Estimates for ideal, clean interfaces

- Y₃Ge₅(011) [Fdd2]/Cu₂CdSnS₄(001) [I4̄2m] junction: ML-predicted r2SCAN+rVV10 (remark: this method failed a lab check: work of separation) work of separation 1.24 J/m²
- TaMoN(001) [P4/nmm]/GeTe(100) [Fm3̄m] junction: ML-predicted r2SCAN+rVV10 (remark: this method failed a lab check: work of separation) work of separation 1.55 J/m²
- Nb₅N₆(101̄0) [P6₃/mcm]/LaBi(100) [Fm3̄m] junction: ML-predicted r2SCAN+rVV10 work of separation 2.14 J/m²
- LiO(0001) [P6₃/mmc]/DyNiSb(110) [F4̄3m] junction: ML-predicted r2SCAN+rVV10 work of separation 3.14 J/m²
- Nb₅N₆(0001) [P6₃/mcm]/Sb(0001) [R3̄m] junction: ML-predicted r2SCAN+rVV10 work of separation 1.47 J/m²
- SrSn(001) [Cmcm]/CdCN₂(112̄0) [R3̄m] junction: ML-predicted r2SCAN+rVV10 (remark: this method failed a lab check: work of separation) work of separation 1.06 J/m²
- NbN(101̄0) [P6̄m2]/PrMg₂(110) [Fd3̄m] junction: ML-predicted r2SCAN+rVV10 work of separation 2.7 J/m²
- SrRuO₃(100) [Pnma]/Rb₃AuO(110) [Pm3̄m] junction: ML-predicted r2SCAN+rVV10 (remark: this method failed a lab check: work of separation) work of separation 1.87 J/m²
- W(100) [Im3̄m]/ZrW₂(111) [Fd3̄m] junction: ML-predicted r2SCAN+rVV10 work of separation 5.74 J/m²
- Pm-3m NdZn(110) on R-3 BiI3(0001): ML-predicted r2SCAN+rVV10 (remark: this method failed a lab check: work of separation) work of separation 1.03 J/m²
- W₂C(010) [Pbcn]/PrMg(100) [Pm3̄m] junction: ML-predicted r2SCAN+rVV10 work of separation 3.51 J/m²
- P63/mmc La(0001) on Fm-3m Cs2TeCl6(111): ML-predicted r2SCAN+rVV10 (remark: this method failed a lab check: work of separation) work of separation 1.73 J/m²
- Pd(111) [Fm3̄m]/ScS(100) [Fm3̄m] junction: ML-predicted r2SCAN+rVV10 work of separation 2.95 J/m²
- Ta-terminated tungsten carbide-structured TaN(0001)/CoAl(110) interface: ML-predicted r2SCAN+rVV10 (remark: this method has passed no lab check, and failed one on pairs that react) work of separation 5.15 J/m²
- YPd₃(100) [Pm3̄m]/TaRu(101) [P4/mmm] junction: ML-predicted r2SCAN+rVV10 work of separation 4.08 J/m²
- Bi₂O₂Se(103) [I4/mmm]/PrOCl(001) [P4/nmm] junction: ML-predicted r2SCAN+rVV10 work of separation 0.5 J/m²